Rough figures, taken from calculations and perturbed at random

Ti substituting for Si paired with As substituting for Si (TiSi–AsSi) in 4H-carborundum was studied in approximate DFT-HSE06, where its association energy ((As$_{Si}$-Ti$_{Si}$)[0] formed from As$_{Si}$[1+] + Ti$_{Si}$[1-], positive means attraction) equals 0.4 eV.

The O self-interstitial paired with a H interstitial defect (O$_{i}$–H$_{i}$) in hexagonal lanthanum sesquioxide was studied in approximate DFT-HSE06 (remark: the host may rearrange around H_i–O_i(-3); H_i–O_i(-3) may not be converged), where its association energy ((H$_{i}$-O$_{i}$)[3-] formed from H$_{i}$[1-] + O$_{i}$[2-], positive means attraction) equals 0.38 eV.